{"compound": "hexagonal hafnium(10-10)/rhombohedral bismuth telluride (0001)", "method": "ML-r2SCAN+rVV10 with HSE06 band edges", "remark": "this method failed a lab check", "n-type barrier height [eV]": -0.51}
{"compound": "orthorhombic barium metaniobate (021) with an α-Ge3N4(10-10) overlayer, coincidence cell 2", "method": "ML-r2SCAN+rVV10 with HSE06 band edges", "valence-band offset (film minus the substrate) [eV]": 1.94}
{"compound": "amorphous Mg55Si45 oxynitride with 21% N", "method": "an ML model of a learned potential", "specific mass [g/cc]": 2.78}
{"compound": "rhombohedral CaCrTiP3O12", "space_group": "R3c", "method": "ML-r2SCAN+U", "modulus of elasticity in shear [GPa]": 62}